1. CrB4(001) (Pnnm)/GeTe(110) (Fm-3m) contact: ML-r2SCAN+rVV10 with HSE06 band edges (remark: this method failed a lab check) n-type barrier height 0.32 eV
2. ZrSi(001) (Cmcm)/AlN(10-10) (P6_3mc) contact, lattice match 2: ML-r2SCAN+rVV10 with HSE06 band edges (remark: this method failed a lab check) n-type barrier height 2.39 eV
3. Cu(111) (Fm-3m)/SrZnF4(001) (I4_1/a) contact: ML-r2SCAN+rVV10 with HSE06 band edges (remark: this method failed a lab check) n-type barrier height 2.06 eV
4. Fm-3m PtSn2(111) on Ia-3 Dy2O3(110): ML-r2SCAN+rVV10 with HSE06 band edges (remark: this method failed a lab check; 4f levels left out) n-type barrier height 2.05 eV
5. LaRh(010) (Cmcm)/BAs(100) (F-43m) contact: ML-r2SCAN+rVV10 with HSE06 band edges (remark: this method failed a lab check) n-type barrier height 1.42 eV
6. LaMg(110) (Pm-3m)/Cu2CdSnS4(001) (I-42m) contact: ML-r2SCAN+rVV10 with HSE06 band edges (remark: this method failed a lab check) n-type barrier height 0.33 eV
7. Im-3m Mo(111) on Pnma LaScO3(001), fit 2: ML-r2SCAN+rVV10 with HSE06 band edges (remark: this method failed a lab check) n-type barrier height 2.05 eV
8. Tm(10-11) (P6_3/mmc)/CdZnTe2(001) (P-4m2) [zincblende (100)] contact: ML-r2SCAN+rVV10 with HSE06 band edges (remark: this method failed a lab check; 4f levels left out) n-type barrier height 0.51 eV
9. Mg(0001) (P6_3/mmc)/InPO4(010) (Cmcm) contact: ML-r2SCAN+rVV10 with HSE06 band edges (remark: this method failed a lab check) n-type barrier height 0.88 eV
10. HfSiS(001) (P4/nmm)/As2Te3(001) (C2/m) contact: ML-r2SCAN+rVV10 with HSE06 band edges (remark: this method failed a lab check) n-type barrier height 0.37 eV
11. PtSi(011) (Pnma)/ZnAl2Se4(0001) (R-3m) contact: ML-r2SCAN+rVV10 with HSE06 band edges (remark: this method failed a lab check) n-type barrier height 0.49 eV
12. Ru2B3(10-10) (P6_3/mmc)/CaSb2O6(10-12) (P-31m) contact, lattice match 3: ML-r2SCAN+rVV10 with HSE06 band edges (remark: this method failed a lab check) n-type barrier height 0.69 eV